Machine-learning estimates for known or invented materials.

[ML-r2SCAN+D3] Si25Sb8S29Te38 glass (remark: a learned potential made the glass): form. energy = -0.26 eV per atom
[ML-HSE06 + SOC] ZnS0.4375Te0.5625/Zn0.8125Mg0.1875S0.6875Te0.3125 on Zn0.6875Mg0.3125Se(001) (remark: this method failed a lab check): conduction band offset ΔE_c (positive if lower in the first layer) = -0.22 eV
[ML-r2SCAN and HSE06] CaLiO4P [P21, no. 4]: optical dielectric constant = 2.57
[ML-r2SCAN+rVV10] C3La2W [Cmce, no. 64]: rigidity modulus = 58 GPa
[ML-r²SCAN] Cr5LiS8 [Cm, no. 8], (010)-oriented surface: IP = 5.50 eV
[ML-r²SCAN] Pt5Ga3/SiGe (110) Schottky contact: γ_int = -0.14 J m⁻²
[ML-r²SCAN] BaMgSr2 [P4mm, no. 99]: predicted energy gap = 0.00 eV
[ML-r2SCAN+rVV10] BiGdS3 [R3c, no. 161], (01-15)-oriented surface, from the bulk band edges: IP = 5.95 eV
[ML-r²SCAN] Ta2SbPd4Pt [Fmmm], (001) surface: specific surface energy = 0.51 J m⁻²
[ML-r²SCAN] CdLiPSe4 [Fmm2, no. 42]: isotopically pure average lattice thermal conductivity at room temperature (r2SCAN, BTE) = 1.25 W/m·K
[ML-HSE06 + SOC] AlxGa1−xSb (x = 0.625)–aluminum antimonide heterointerface, pseudomorphic on GaSb(001) (remark: this method failed a lab check): valence band offset ΔE_v (positive if lower in the second layer) = 0.18 eV
[ML-r2SCAN+rVV10 with HSE06 band edges] R-3c AlF3(10-14) on R-3m KLuS2(0001): valence band offset ΔE_v (positive if lower in the substrate) = -7.25 eV
[ML-r2SCAN+rVV10] Lu2Te3 [Fddd, no. 70] (remark: without LO-TO splitting): highest Γ-point phonon frequency = 166 1/cm
[an ML model of a dielectric-dependent hybrid + SOC] strontium hafnate–potassium tantalate heterointerface, pseudomorphic on YLuO3(001) (remark: this method failed a lab check): conduction band offset ΔE_c (positive if lower in the first layer) = -2.38 eV
[ML-r²SCAN] Bi2CaSe4 [Pm, no. 6]: bulk modulus = 29.1 GPa
[ML-r2SCAN+rVV10] As4CsSr4Y [P21/m, no. 11], T = 300 K: phonon thermal conductivity of the isotopically pure crystal = 0.87 W/m·K
[ML-HSE06 + SOC] In0.1875Al0.125Ga0.6875As0.6875P0.3125–In0.5Al0.25Ga0.25As0.25P0.75 heterointerface, pseudomorphic on InP(001) (remark: this method failed a lab check): valence band offset ΔE_v (positive if lower in the second layer) = 0.31 eV
[ML-HSE06 + SOC] Si0.71875Ge0.28125/Si0.875Ge0.09375Sn0.03125 on Si0.375Ge0.625(001) (remark: this method failed a lab check): conduction band offset ΔE_c (positive if lower in the first layer) = -0.09 eV
[ML-r²SCAN] Al8HPt3Ru3Sn [P-3c1, no. 165], (0001)-oriented surface: specific surface energy = 0.48 J m⁻²
[ML-r²SCAN] BRh2Y2 [Immm, no. 71]: electron-phonon resistivity at 300 K = 37.6 micro-ohm cm
[ML-GGA-PBEsol] BaCu4Mg [Cmmm, no. 65]: bulk modulus = 63 GPa
[ML-r²SCAN] Ba5Cd6O [Immm, no. 71]: predicted energy gap = 0.00 eV
[ML-r2SCAN+rVV10] double-layer SnSb2Te4 (remark: this method failed a lab check): separation work = 0.326 J m⁻²
[ML-r2SCAN with hybrid band edges] Sn0.8Dy0.2O1.9/4H-SiC (remark: a learned potential made the glass; this method failed a lab check; 4f levels left out): conduction band offset ΔE_c (positive if lower in the semiconductor) = -1.70 eV